Output of a DFT surrogate for real and hypothetical materials (not simulated directly).

| crystal | symmetry | system | theory | remark | result |
|---|---|---|---|---|---|
| Co(0001) on MgAl2O4(001) (spinel structure) | - | - | ML-r2SCAN+rVV10 | this method failed a lab check | reversible work per unit area to separate the interface into two free surfaces 0.89 J/m^2 |
| tetragonal BiSnO2Cl | I4mm, no. 107 | H_{i} defect | ML-r2SCAN+rVV10 with HSE06 band edges | further charges may be stable | (+1/0) level relative to the valence band maximum 2.02 eV |
| amorphous Si70Sc30 oxynitride with 11% N | - | - | ML-r2SCAN+rVV10 | a learned potential made the glass | ρ 2.79 g/cm^3 |
| orthorhombic GeBi4W4O20 | Pbcn, no. 60 | - | ML-HSE06 | - | ε_inf 5.06 |